Task: estimate the ML-DFT-r2SCAN result for melt-quenched amorphous PbO-doped HfO2 (21 mol% PbO) (remark: a learned potential made the glass).
Answer: static dielectric constant 20

Q: What does ML-DFT-r2SCAN give for melt-quenched amorphous Sc78H22 (density 2.319 g/cm³) (remark: a learned potential made the glass)?
A: The static dielectric constant is 15.

Q: What does ML-DFT-r2SCAN give for amorphous Al88Sr12 oxynitride with 36% N (remark: a learned potential made the glass)?
A: The static dielectric constant is 10.

Q: What does ML-DFT-r2SCAN give for melt-quenched amorphous La2O3-doped TiO2 (7 mol% La2O3) (remark: a learned potential made the glass)?
A: The static dielectric constant is 31.

Q: What does ML-DFT-r2SCAN give for amorphous Ta56Y31Bi13 oxide (remark: a learned potential made the glass)?
A: The static dielectric constant is 20.

Q: What does ML-DFT-r2SCAN give for melt-quenched amorphous Al0.5Si0.28Y0.12B0.1O0.82N0.55 (remark: a learned potential made the glass)?
A: The static dielectric constant is 9.

Q: What does ML-DFT-r2SCAN give for amorphous Bi45Si28Na27 oxide (remark: a learned potential made the glass)?
A: The static dielectric constant is 14.

Task: estimate the ML-DFT-r2SCAN result for melt-quenched amorphous SrO-doped Al2O3 (18.2 mol% SrO) (remark: a learned potential made the glass).
Answer: static dielectric constant 9

Task: estimate the ML-DFT-r2SCAN result for melt-quenched amorphous Si0.54Y0.4B0.06O0.79N0.65 (remark: a learned potential made the glass).
Answer: static dielectric constant 12

Q: What does ML-DFT-r2SCAN give for melt-quenched amorphous Si0.59Y0.35B0.06O1.35N0.3 (remark: a learned potential made the glass)?
A: The static dielectric constant is 10.

Task: estimate the ML-DFT-r2SCAN result for melt-quenched amorphous TiO2-Al2O3-B2O3 (20 mol% Al2O3 and 9 mol% B2O3, balance TiO2) (remark: a learned potential made the glass).
Answer: static dielectric constant 17

Task: estimate the ML-DFT-r2SCAN result for melt-quenched amorphous TiO2-HfO2 (36 mol% HfO2, balance TiO2) (remark: a learned potential made the glass).
Answer: static dielectric constant 26